Surrogate-model predictions

surrogate r2SCAN+rVV10 gives a film of Fd-3m YPt2(110) on I4/mmm Sr3Ti2O7(001) (remark: this method failed a lab check: work of separation) a work of separation per unit area of 1.7 J m⁻².
surrogate r2SCAN+rVV10 gives a film of Cmcm HfGe2(001) on R-3m Sb(0001) a work of separation per unit area of 0.71 J m⁻².
surrogate r2SCAN+rVV10 predicts that a film of I4/mcm W2B(001) on P4/mmm CoPt(001) has a work of separation per unit area of 6.43 J m⁻².
surrogate r2SCAN+rVV10 gives a film of Fm-3m Al(111) on Pcca BiGaO3(100) (remark: this method failed a lab check: work of separation) a work of separation per unit area of 1.95 J m⁻².
surrogate r2SCAN+rVV10 predicts that a film of P6_3/m Si3N4(0001) on R-3m KLaO2(0001) has a work of separation per unit area of 1.27 J m⁻².
surrogate r2SCAN+rVV10 predicts that P-62m Pd2Si(11-21) on Im-3 IrAs3(110) (remark: this method failed a lab check: work of separation) has a work of separation per unit area of 2.12 J m⁻².
surrogate r2SCAN+rVV10 gives Pm-3m Ti3AlN(111) on P-3m1 ZrSe2(0001) (remark: this method failed a lab check: work of separation) a work of separation per unit area of 1.66 J m⁻².
surrogate r2SCAN+rVV10 gives a film of P4/mmm SrNb4O6(001) on Pa-3 CuS2(100) a work of separation per unit area of 1.7 J m⁻².
surrogate r2SCAN+rVV10 gives a film of Pm-3m TmAu(111) on F-43m ZnS(111)A (remark: this method failed a lab check: work of separation) a work of separation per unit area of 1.85 J m⁻².
surrogate r2SCAN+rVV10 predicts that a film of I-43d Cu15Si4(110) on Pm-3m LuPd(110) has a work of separation per unit area of 3.17 J m⁻².
surrogate r2SCAN+rVV10 gives a film of Fm-3m Ir(110) on I-4 Zr3Te(110) a work of separation per unit area of 6.72 J m⁻².
surrogate r2SCAN+rVV10 gives a film of Pm-3m NbIr3(110) on P6_3/mmc Cr2AlC(0001) a work of separation per unit area of 5.53 J m⁻².